At the ML-r2SCAN+rVV10 level, the (1-10) face of BaAg2SnSe3S in P1, triclinic shows an E_vac − E_VBM of 5.05 eV.
At the ML-r²SCAN level, the (10-11) face of Ba3SrGe2O8 in P-3m1, trigonal shows an E_vac − E_VBM of 4.11 eV.